ML estimates (not simulated directly)

an ML model of a dielectric-dependent hybrid + SOC gives La0.5Bi0.5Al0.25Sc0.75O3/KTa0.75Sb0.25O3, coherently strained to (001)-oriented KNbO3 (remark: this method failed a lab check) a band offset VBM(La0.5Bi0.5Al0.25Sc0.75O3) − VBM(KTa0.75Sb0.25O3) of 1.15 eV.